Rough figures, taken from calculations and perturbed at random

crystal; system; functional; binding energy (positive if they attract) (Al_Hf(-1) + Al_Hf(-1) → Al_Hf–Al_Hf(-2)) [eV]
baddeleyite-type hafnium(IV) oxide; Al replacing Hf complexed with Al replacing Hf (Al_Hf–Al_Hf); approximate HSE; 0.26